Machine-learning estimates.

We ran ML-r2SCAN meta-GGA on NaLiAl2W4O16 in P-1 and found that its static dielectric constant is 9.8.

We ran ML-r2SCAN+rVV10 on orthorhombic S2Te in Ama2, #40 and found that its static dielectric constant is 10.5.

We ran ML-r2SCAN meta-GGA on trigonal LaO6SbSn in P-31c, #163 and found that its static dielectric constant is 13.5.

When trigonal Mn10S19Sc6 in P3m1, #156 is calculated with ML-r2SCAN and r2SCAN+rVV10, the static dielectric constant is 18.8.

We ran ML-r2SCAN meta-GGA on triclinic BaGeO2 in P1, #1 and found that its static dielectric constant is 14.4.

We ran ML-r2SCAN+U, with HSE06's ε∞ on triclinic O6Sc2TiV in P1, #1 and found that its static dielectric constant is 19.6.

When triclinic Ca2MoO5 in P1, #1 is calculated with ML-r2SCAN meta-GGA, the static dielectric constant is 9.7.

When tetragonal Ca3SeSr3Te5 in I-4m2, #119 is calculated with ML-r2SCAN and r2SCAN+rVV10, the static dielectric constant is 11.5.

We ran ML-r2SCANh on triclinic O8SnZr3 in P-1, #2 and found that its static dielectric constant is 19.5.

We ran ML-r2SCAN and r2SCAN+rVV10 on monoclinic C8H13NO6 in P21, #4 and found that its static dielectric constant is 3.99.

When tetragonal AuB7Ga24N32 in I4/mcm, #140 is calculated with ML-r2SCAN meta-GGA, the static dielectric constant is 13.2.

When triclinic H12HfK2N6 in P-1, #2 is calculated with ML-r2SCAN meta-GGA, the static dielectric constant is 7.7.

When orthorhombic O4Rb2Se in Pnma, #62 is calculated with ML-r2SCAN meta-GGA, the static dielectric constant is 6.7.

When triclinic Cd6In5Na5S20Zn4 in P-1, #2 is calculated with ML-HSEsol, the static dielectric constant is 9.2.

When orthorhombic ordered Hf0.125Ti0.875O2 in Immm, #71 is calculated with ML-HSE06 hybrid DFT, the static dielectric constant is 138.

We ran ML-PBEsol+U on rhombohedral Ag2GdIn3O16S2Te in R3, #146 and found that its static dielectric constant is 13.4.

When tetragonal Bi6Br10Co in P-4, #81 is calculated with ML-r2SCAN+rVV10 and HSE06, the static dielectric constant is 14.4.

We ran ML-r2SCAN+U and HSE06 on monoclinic GaMgO4V in C2/m, #12 and found that its static dielectric constant is 10.0.

When orthorhombic BN2SbSr3 in P212121, #19 is calculated with ML-r2SCAN meta-GGA, the static dielectric constant is 13.1.

We ran ML-r2SCAN meta-GGA on cubic AlO2Rb in Fd-3m, #227 and found that its static dielectric constant is 10.1.

We ran ML-r2SCAN and r2SCAN+rVV10 on orthorhombic GeSeTe in Pbcn, #60 and found that its static dielectric constant is 11.0.

When monoclinic Na2O3Zr in C2/c, #15 is calculated with ML-r2SCAN meta-GGA, the static dielectric constant is 12.9.

When MoSnAlO6 in P42nm is calculated with ML-r2SCAN+U and HSE06, the static dielectric constant is 21.4.

When monoclinic In2PbS4 in C2/m, #12 is calculated with ML-r2SCAN and r2SCAN+rVV10, the static dielectric constant is 39.0.

When triclinic Se14Te2TiZr7 in P1, #1 is calculated with ML-r2SCAN and r2SCAN+rVV10, the static dielectric constant is 34.1.

When SrP2O4 in P42/mbc is calculated with ML-r2SCAN and HSE06, the static dielectric constant is 6.6.

We ran ML-r2SCANh on orthorhombic O4SrY2 in Pnma, #62 and found that its static dielectric constant is 18.3.

We ran ML-r2SCAN+U and HSE06 on monoclinic Cu7O24ScTa6Zn2 in Pm, #6 and found that its static dielectric constant is 51.3.

We ran ML-PBEsol+U on orthorhombic C11H16O3 in C2221, #20 and found that its static dielectric constant is 3.62.

When monoclinic BiK2SbSe4 in P21/c, #14 is calculated with ML-r2SCAN meta-GGA, the static dielectric constant is 25.5.

We ran ML-r2SCAN meta-GGA on tetragonal AsO4Y in I41/a, #88 and found that its static dielectric constant is 12.1.

When tetragonal NaNbO6Sr3 in I-42d, #122 is calculated with ML-r2SCAN meta-GGA, the static dielectric constant is 17.2.